ML-r²SCAN predicts that amorphous Ga63P37 (remark: a learned potential made the glass) has a formation energy E_f of -0.18 eV per atom. ML-HSE06+SOC predicts that the In0.5Ga0.5As0.625Sb0.375/Al0.4375In0.5625As heterojunction on InAs(001) (remark: this method failed a lab check) has a valence band lineup (In0.5Ga0.5As0.625Sb0.375 measured from In0.5625Al0.4375As) of 0.42 eV. ML-r²SCAN gives K2Li3SiP3 in Pnma a bulk elastic modulus of 33.0 GPa. ML-HSE06 on a learned potential's paths predicts that O migration by the vacancy mechanism in SrV2O4 in I41/amd (charge: -2, path: the easiest) has a migration energy of 0.57 eV. ML-r2SCAN on a learned potential's paths predicts that Li hopping between interstitial positions in lithium vanadium niobium oxide Li4V3NbO12 in R3, #146 (ion charge: 1, path: the easiest) has a migration energy of 0.55 eV. ML-r2SCAN+rVV10 with HSE06 band edges gives Fm-3m ScN(100) on R-3m Ge4As2Te7(0001) a valence band lineup (ScN measured from Ge4As2Te7) of -0.13 eV. ML-r2SCAN+rVV10 gives C12Cl8ZnIn2N2 in C2/c, #15 a m_h* of 4.7 m0. ML-r2SCAN+U gives Li6Mn2AlO3F7 in P3m1 an estimated band gap of 2.48 eV. ML-r2SCAN with HSE06's shift gives amorphous Ta2O5-Ga2O3-HfO2 (33 mol% Ga2O3 and 21.4 mol% HfO2, balance Ta2O5) (remark: a learned potential made the glass; this method failed a lab check) an estimated optical gap E_opt from Tauc extrapolation of 4.87 eV. ML-r²SCAN gives the (210) surface of Mn-Al compound Mn3Al in Fm-3m, #225 an electron work function of 4.06 eV. ML-r²SCAN predicts that the (12-30) surface of BiB3F12 in P6_3/m, #176 (from the bulk band edges) has an ionization energy of 10.34 eV. ML-r2SCAN+rVV10 gives BaTe2 (101) with a Ni3Sn4 (001) overlayer (remark: this method failed a lab check) a work per unit area to separate the interface into two free surfaces of 1.11 J m-2. ML-r2SCAN+rVV10 with HSE06 band edges gives a film of TiN (100) on SnF4 (001) (remark: this method failed a lab check) an n-type SBH of 0.04 eV. ML-r²SCAN gives Lu3Si5 on Ga2AsP(001) an interfacial energy per unit area (γ_int) of 0.04 J m-2. ML-r²SCAN predicts that the silver bismuth zinc fluoride AgBiZnF6 in P-42m, #111 has a m_h* of 9.4 m0. ML-HSE06 gives AlGaLuGdO6 in P2_1, #4 (remark: without LO-TO splitting) a highest-frequency Γ mode without LO–TO splitting of 725 1/cm. ML-r2SCAN+rVV10 with HSE06 band edges gives a film of CuAu3 (100) on Mg2PN3 (100) (remark: this method failed a lab check) an n-type SBH of 3.54 eV. ML-r2SCAN+D3 predicts that amorphous Ge8Se92 (remark: a learned potential made the glass) has an energy of formation of 0.03 eV per atom. ML-r2SCAN with HSE06's shift predicts that amorphous Hf0.69Al0.31OxNy (N/(N+O) = 0.28) (remark: a learned potential made the glass; this method failed a lab check) has an estimated optical gap E_opt from Tauc extrapolation of 3.90 eV. ML-r²SCAN predicts that Zr2Ni/AlGaAs2 (001) has an interfacial energy per unit area (γ_int) of -0.33 J m-2. ML-r2SCAN+rVV10 gives a neutral Ta vacancy defect (Va_Ta) in titanium tantalum vanadium oxide Ti8TaV15O56 in R3, #146 (under tantalum-rich conditions) an energy of formation of 14.61 eV. ML-r²SCAN gives the Y-Pd-Sn compound Y5Pd2Sn in I4/mcm, #140 an E_form of -0.73 eV per atom. ML-r2SCAN+rVV10 gives 1L-ZrS3 contacted by Au (100) a W_ad (unrelaxed) of 0.63 J m-2. ML-r²SCAN gives ScTa4Mn5 in P4/mmm a plasma energy of 3.79 eV. an ML model of a learned potential predicts that amorphous Al46Y24Si17Ta13 oxide has a mass density (ρ) of 4.23 g/cc. ML-r2SCAN with HSE06's shift predicts that amorphous Sr0.51Si0.28Sc0.21OxNy (N/(N+O) = 0.1) (remark: a learned potential made the glass; this method failed a lab check) has an estimated optical gap E_opt from Tauc extrapolation of 4.48 eV. an ML model of the study of adsorption in HSE06 (starting from r2SCAN+rVV10's structures) predicts that the (001) surface of Ag6TeS2 in P2_1/m, #11 has an adsorption energy E_ads of CO calculated with the HSE06 hybrid functional of -0.08 eV. ML-r2SCAN+rVV10 gives 1L-Bi2Se3 contacted by TaC (100) a W_ad (unrelaxed) of 0.73 J m-2. ML-HSE06+SOC gives the GaP0.375As0.625/Al0.375Ga0.625As0.8125P0.1875 heterojunction on GaAs(001) (remark: this method failed a lab check) a valence band lineup (GaAs0.625P0.375 measured from Al0.375Ga0.625As0.8125P0.1875) of 0.17 eV. ML-r2SCAN+D4 predicts that the (10-2) surface of ordered InBr0.6Cl0.4 in P2_1, #4 has a surface energy per unit area of 0.16 J m-2. ML-r2SCAN+rVV10 predicts that Ge3As4Se8S2 in P21 has a modulus of elasticity in shear of 10.4 GPa. ML-HSE06 predicts that Hg6OF11 in Cm has an optical dielectric constant of 3.35.